However they are worded, all statements below give machine-learned estimates of the named method's results, not calculations or measurements. Some random noise has been added.

For the interfacial work of separation (both surfaces relaxed, impurity retained by the one that binds it more strongly) for the Pd(001)/rock salt-type TiN(001) junction incorporating 4.2e14 atoms/cm² of B (remark: not checked against measurements), the surrogate r2SCAN value is 1.6 J/m².
Property: work of adhesion (energy per area to part the interface into relaxed surfaces, leaving the impurity where the energy is lower); system: the Ag(111)/TaB(101) (CrB structure) interface with S at 4.2 atoms per nm² (remark: not checked against measurements); surrogate r2SCAN value: about 0.7 J/m².
The surrogate r2SCAN result for the relaxed adhesion energy (work per area to split the interface, minimized over which surface keeps the impurity) of the Sb(0001)/Ta-ended ε-Fe2N-type Ta2N(10-11) junction incorporating H at 3.5 atoms per nm² (remark: not checked against measurements) is 2.1 J/m².
At the surrogate r2SCAN level, the work of separation (relaxed, with the impurity staying on whichever surface gives the lower energy) for NiAl(110) on MoC(10-10) (tungsten carbide structure) with C at an areal density of 12.2 nm^-2 trapped beneath the film (remark: not checked against measurements) is 2.23 J/m².
Density functional theory with surrogate r2SCAN+rVV10 puts the impurity-modified work of separation for the interface between Zn(0001) and scheelite-type SrMoO4(001) containing 5.7e14 atoms/cm² of Mg (remark: this method failed a lab check: a work of adhesion's change between two substrates) at 1.1 J/m².
Estimated relaxed work of separation (impurity left on the energetically preferred surface) for Cr(110)/Co2Si-type Ni2Si(100) with 0.67 ML of O between film and substrate (remark: this method has passed no lab check, and failed one on pairs that react) (surrogate r2SCAN+rVV10): 1.3 J/m².
Entry for RuAl(110) on aluminium diboride-type ScB2(10-11) with N at an areal density of 6.0 nm^-2 between them (remark: not checked against measurements): surrogate r2SCAN film-substrate work of separation (including relaxation, with the impurity remaining on the surface where it is more stable) = 2.7 J/m2.
Applied to anti-CdI2-type Ta2C(01-11) covered first with 13.6 atoms of H per square nanometre and then with Ba(110) (remark: this method has passed no lab check, and failed one on pairs that react), surrogate r2SCAN+rVV10 gives the relaxed film-substrate work of separation as 2.0 J/m2.
Q: What is the surrogate r2SCAN+rVV10 relaxed separation work (lower of the values for leaving the impurity on the film or on the substrate) for the Ag(111)/Ta-ended TaB2(0001) (aluminium diboride structure) stack with a sheet density of 5.2e14 F atoms per cm² between the layers (remark: this method has passed no lab check, and failed one on pairs that react)? A: 1.8 J/m².
Evaluating the work of separation (relaxed separated slabs minus the joined interface, per unit area, with the impurity on its preferred side) for the interface between Cu(111) and calcium hexaboride-type YB6(111) containing an amount of O equivalent to 0.38 ML (remark: not checked against measurements) with surrogate r2SCAN gives 0.3 J/m².
The surrogate r2SCAN relaxed interfacial work of separation for an interface holding 7.9e14 S atoms per square centimetre between Nb(110) and rock salt-type TiN(110) (remark: not checked against measurements) is 1.8 J/m2.
As for Sr-ended SrMoO3(001) (cubic perovskite structure) covered first with 2.4 atoms of H per square nanometre and then with Sb(0001) (remark: not checked against measurements), the work of separation (relaxed separated slabs minus the joined interface, per unit area, with the impurity on its preferred side) with surrogate r2SCAN comes out at about 0.6 J/m2.
Going by surrogate r2SCAN+rVV10, the relaxed work of separation (cost per unit area of detaching the film, with the impurity on the more favourable face) for the interface between Mo(110) and LaOCl(001) (matlockite structure) containing 13.1 atoms of O per square nanometre (remark: this method failed a lab check: a work of adhesion's change between two substrates) should be about 0.5 J/m2.
Estimated impurity-modified work of separation for the Ba(110)/LaB6(111) (calcium hexaboride structure) junction incorporating 1.25 ML of N (remark: not checked against measurements) (surrogate r2SCAN): 1.9 J/m².
In the case of Pt(111) bonded to B-ended rhenium diboride-type ReB2(0001) with S at an areal density of 5.9 nm^-2 in between (remark: this method has passed no lab check, and failed one on pairs that react), the relaxed interfacial work of separation from surrogate r2SCAN+rVV10 is 0.5 J/m2.
Checked the surrogate r2SCAN+rVV10 work of separation after relaxation for Ta-ended Ta2N(0001) (ε-Fe2N structure) covered first with 1.2e15 H atoms per square centimetre and then with Sb(0001) (remark: this method has passed no lab check, and failed one on pairs that react) and got about 0.9 J/m².
